Machine-learning estimates, not calculations

Q: What does ML-DFT-HSE06 give for the K–As complex (K_Hf–As_O) in monoclinic HfO2 (remark: shallow levels aren't counted)?
A: The (2-/0) charge transition level below the CBM is 2.69 eV.

Task: estimate the estimated DFT-HSE06 result for As on C's site next to vanadium (V, which isn't a vacancy) on Si's site in 4H-SiC in P63mc (remark: shallow levels aren't counted).
Answer: (+/2+) charge transition level below the CBM 2.48 eV